Estimates from a network trained on simulations for known or invented materials (not first-principles results).

Formula & Space group & System & Method & Remark & Result \\
\hline
iridium(001) coating on yttrium disilicate (110) & - & - & ML-r2SCAN+rVV10 with HSE06 band edges & - & electron barrier 2.89 eV \\
trigonal ZrS2 (zirconium disulphide) & #164 & Nb dopant on a Zr site & ML-hybrid DFT (HSE06) & further charges may be stable & transition level above valence band (+1/0) 1.03 eV \\